{"compound": "NbIrCu", "space_group": "Cmcm, no. 63", "system": "(100)-oriented surface", "method": "ML-r2SCAN", "surface energy σ [J m-2]": 2.32}
{"compound": "C₆H₄CaN₂O₅", "space_group": "F222, no. 22", "system": "(101)-oriented surface", "method": "ML-r²SCAN+rVV10", "surface energy σ [J m-2]": 0.37}
{"compound": "Ti3WIn2", "space_group": "P4/mmm", "system": "(001) surface", "method": "ML-PBEsol", "surface energy σ [J m-2]": 1.54}
{"compound": "BeGeP₂", "space_group": "Pna2₁, no. 33", "system": "(100)-oriented surface", "method": "ML-r2SCAN", "surface energy σ [J m-2]": 1.04}